Approximate values from a learned model (not calculations)

amorphous ZrO2 with a crystalline Nb3ZrN4 metal gate by ML-DFT-r2SCAN (remark: a learned potential made the glass) → unrelaxed work of separation 2.32 J/m²
amorphous Al2O3 with a Hf3Sb metal gate by ML-DFT-r2SCAN (remark: a learned potential made the glass) → unrelaxed work of separation 1.72 J/m²
crystalline Mo3WO4 on amorphous ZrO2 by ML-DFT-r2SCAN (remark: a learned potential made the glass) → unrelaxed work of separation 2.55 J/m²
amorphous HfSiO4 with a largely disordered MnPt metal gate by ML-DFT-r2SCAN (remark: a learned potential made the glass) → unrelaxed work of separation 1.41 J/m²
amorphous HfO2 with a largely disordered AlHf metal gate by ML-DFT-r2SCAN (remark: a learned potential made the glass) → unrelaxed work of separation 3.21 J/m²
La3Ti on amorphous Al2O3 with 2 O/nm² between them by ML-DFT-r2SCAN (remark: a learned potential made the glass) → unrelaxed work of separation 3.36 J/m²
amorphous ZrO2 with a crystalline RuW metal gate by ML-DFT-r2SCAN (remark: a learned potential made the glass) → unrelaxed work of separation 2.91 J/m²
amorphous Al2O3 with a Ni3Hf metal gate, with 4.5 O/nm² at the interface by ML-DFT-r2SCAN (remark: a learned potential made the glass) → unrelaxed work of separation 3.05 J/m²